Machine-learning estimates, not calculations

ML-predicted HSE06 run on α-Al2O3 (space group R-3c), extra, interstitial C atom next to a Cu interstitial finished: fixed-charge binding energy for C_i(+4) + Cu_i(+2) → C_i–Cu_i(+6) = -2.4 eV